Calculated results with some random noise added

Q: What does approximate HSE06 give for N substituting for O paired with Sc on the Hf site in HfZrO4 [Pc] (an ordered alloy)?
A: The complex binding energy, N_O(+1) + Sc_Hf(-1) → N_O–Sc_Hf(0) is 0.29 eV.

Task: estimate the approximate HSE06 result for silicon replacing a zirconium atom beside a Ca_Zr substitution in m-ZrO2 (remark: some electrons of Ca_Zr–Si_Zr(-3) may be the host's own; some electrons of Si_Zr(-2) may be the host's own).
Answer: binding energy at E_F = the conduction band's bottom 0.06 eV

Task: estimate the approximate HSE06 result for the Lu-on-Hf substitution immediately neighbouring C occupying one O site in monoclinic HfO2.
Answer: complex binding energy, C_O(+4) + Lu_Hf(-1) → C_O–Lu_Hf(+3) 0.77 eV

Task: estimate the approximate HSE06 result for the Ga_As-Mg_Ga complex in zinc-blende GaAs.
Answer: binding energy (positive if they attract) (between neutral defects) 0.82 eV